| Crystal | Space group | System | Functional | Remark | Result |
|---|---|---|---|---|---|
| PtS2 | R-3m | P on S's site | ML-hybrid DFT (HSE06) | further charges may be stable | trap level Et − Ev (0/-1) 0.95 eV |
| Sc3CoC4 on H-terminated diamond(001) | - | - | ML-DFT (r2SCAN) | - | interfacial energy γ 1.66 J/m2 |
| Hg2BiK3O6 | #12 | - | ML-DFT (r2SCAN) | - | average lattice thermal conductivity κL at 300 K without isotope scattering (Boltzmann transport equation, r2SCAN) 2.29 W m⁻¹ K⁻¹ |
| CoY3B7(150) surface | #63 | - | ML-DFT (r2SCAN) | - | work function φ 3.45 eV |
| cubic sodium magnesium fluoride(110) surface | - | - | ML-DFT (r2SCAN) | - | specific surface energy 0.74 J/m2 |
| SiGe(110) [F-43m]/SrTa2O6(001) [Pnma] interface | - | - | ML-r²SCAN+rVV10 with HSE06 band edges | - | valence-band edge of SiGe above that of SrTa2O6 4.38 eV |
| ScRb3Br6 | #14 | - | ML-DFT (r2SCAN) | - | ion-clamped dielectric constant (r²SCAN) 2.87 |
| amorphous (SiO2)0.701(La2O3)0.273(Sc2O3)0.026 | - | - | ML-DFT (r2SCAN) | a learned potential made the glass | formation energy E_f -3.33 eV/atom |
| Ag(110)–1L-WSi2N4 interface | - | - | ML-r²SCAN+rVV10 | - | energy per unit area to separate the interface into unrelaxed slabs 0.43 J/m2 |
| Cd2HgNi3 | #119 | - | ML-DFT (r2SCAN) | - | predicted band gap 0.00 eV |
| HfSc12MnNi2 | Amm2 | - | ML-DFT (r2SCAN) | - | bulk modulus K 65 GPa |
| Au(111) [Fm-3m]/Ag2O3(010) [Fdd2] interface | - | - | ML-r²SCAN+rVV10 with HSE06 band edges | this method failed a lab check | Schottky barrier height for electrons 0.48 eV |
| copper(II) gallate | #227 | - | ML-hybrid DFT (HSE06) | - | predicted band gap 2.50 eV |
| CuY3Te5 | #8 | yttrium-on-copper antisite, at the chemical potential limit most favorable to the defect | ML-r²SCAN+rVV10 with HSE06 band edges | further charges may be stable | formation energy ΔEf with the Fermi level at the center of the bandgap 1.66 eV |
| Y4WMg | #198 | - | ML-DFT (r2SCAN) | - | unscreened plasma frequency 1.46 eV |
| Te40Mo7W13 | Cc | - | ML-r²SCAN+rVV10 | - | E_f -0.17 eV/atom |
| InSi8Bi7Os4 | P-4m2 | (001) surface | ML-DFT (r2SCAN) | - | specific surface energy 0.46 J/m2 |
| amorphous Ca63Zr23Mg9La5 (at.%) | - | - | ML-DFT (r2SCAN) | a learned potential made the glass | gravimetric density 2.50 g/cm³ |
| Mn2CaP2 | #164 | phosphorus monovacancy | ML-DD-RSH-CAM | further charges may be stable | trap level Et − Ev (+1/0) 1.25 eV |
| molybdenum ditelluride | #187 | tantalum dopant on a molybdenum site | ML-DD-RSH-CAM | further charges may be stable | trap level Et − Ev (0/-1) 0.23 eV |
| As(01-12)–1L-GaS interface | - | - | ML-r²SCAN+rVV10 | - | energy per unit area to separate the interface into unrelaxed slabs 0.29 J/m2 |
| CuMgLaS3 | P21/m | - | ML-DFT (r2SCAN) | - | electron band mass 0.60 mₑ |
| AgAlO2 | R-3m | Mg on Al's site | ML-r²SCAN with HSE06 band edges | further charges may be stable | trap level Et − Ev (0/-1) 0.23 eV |
| Bi2Ba3O8 | #166 | - | ML-DFT (r2SCAN) | - | ion-clamped dielectric constant (r²SCAN) 3.96 |